Estimated by a model fitted to DFT

{"compound": "Pt(100)/FeAl₃Si₂(100) interface", "method": "ML-estimated r2SCAN+rVV10", "work of separation W_sep [J/m2]": 5}
{"compound": "K(110)/Nb₂₁S₈(110) interface", "method": "ML-estimated r2SCAN+rVV10", "work of separation W_sep [J/m2]": 0.8}
{"compound": "Ge(100)/CoAl₂O₄(100) interface", "method": "ML-estimated r2SCAN+rVV10", "work of separation W_sep [J/m2]": 1.7}
{"compound": "RuAl(111)/ScPt₃(111) interface", "method": "ML-estimated r2SCAN+rVV10", "work of separation W_sep [J/m2]": 4}